Approximate values: calculated results with some random noise added.

This section concerns Cl (interstitial) at the boundary between the Si₀.₇₅Ge₀.₂₅ layer and the underlying Si(110) (areal density 1.19 × 10¹⁴ cm⁻²) (remark: the alloy is an ordered stand-in), whose transfer energy from bulk Si to bulk Si₀.₇₅Ge₀.₂₅ in approximate r2SCAN is about -0.1 eV.
According to approximate r2SCAN, the conduction band discontinuity ΔEc (positive if higher in Si₀.₇₅Ge₀.₂₅) for the heterojunction formed by Si₀.₇₅Ge₀.₂₅ on (001)-oriented Si (remark: the alloy is an ordered stand-in) equals about 0.04 eV.
What does approximate r2SCAN give for the migration energy (Em) parallel to [0 1 0] of migration of the antimony interstitial in InGaZnO₄ (P2/m, ordered crystalline, q=+3) (remark: In r2SCAN a form with the displaced host atom further from the guest, or the host further rearranged, lies up to 0.3 eV below the lowest compact form)? about 1.1 eV.
Applied to F on O's site next to N on O's site in HfSiO4 (I41/amd) (remark: F_O–N_O(+5) may not be converged; the host may rearrange around F_O–N_O(+5)), approximate PBE0 gives the E(+3/+5) - E_VBM as about 1.50 eV.
For a substitutional magnesium impurity at the silicon site adjacent to a substitutional magnesium impurity at the silicon site (Mg(Si)–Mg(Si)) in β-Si₃N₄ (remark: the host may rearrange around Mg_Si–Mg_Si(0)), the complex binding energy (> 0 is attractive) for neutral defects at the approximate HSE06 level of theory is 2.63 eV.
Turning to Zn_Al, Zn_Ga or Zn_In at the In₀.₅Al₀.₅As/In₀.₅Ga₀.₅As(001) interface (areal density 0.72 × 10¹⁴ cm⁻²), the approximate r2SCAN dopant energy at the interface relative to that in bulk In₀.₅Ga₀.₅As amounts to 0.07 eV.
Entry for the nitrogen self-interstitial adjacent to a substitutional manganese impurity at the gallium site (Nᵢ–Mn(Ga)) in wurtzite GaN: approximate HSE06 complex binding energy (> 0 is attractive) for neutral defects = about 1.40 eV.
The approximate r2SCAN prediction for the Em (3D) of migration of the Be(Zn)–V(Zn) pair in ZnSe (F4̄3m, zinc-blende, q=-2) is 1.7 eV.
